Values estimated by a neural network for materials that may not exist (not calculations)

With ML-r²SCAN, we obtain for Sr2Ag3ZnGa4 [P-4m2, #115] a plasma frequency along the direction where it is lowest of 4.23 eV.
Calculations on Mg2Rh3Sn [P-3m1] with ML-r²SCAN yield a plasma frequency along the direction where it is lowest of 4.43 eV.
Calculations on LaFe5Si2 [Immm, #71] with ML-r²SCAN yield a plasma frequency along the direction where it is lowest of 2.64 eV.
Calculations on MnGe [C2/m, #12] with ML-r²SCAN yield a plasma frequency along the direction where it is lowest of 1.96 eV.